Properties predicted by machine learning for real and hypothetical materials (not first-principles results):

ML-r²SCAN gives Ca2MnNi3Ir4 (P-4m2) a resistivity times mean free path along worst axis of 28 ×10⁻¹⁶ Ω m².
ML-r²SCAN predicts that La2Au3ZnCa4 (P-4m2) has a resistivity times mean free path along worst axis of 29 ×10⁻¹⁶ Ω m².
ML-r²SCAN gives Sr4Ga2Al3 (C2/m) a resistivity times mean free path along worst axis of 59 ×10⁻¹⁶ Ω m².
ML-r²SCAN predicts that YSc4Sb5 (Immm) has a resistivity times mean free path along worst axis of 62 ×10⁻¹⁶ Ω m².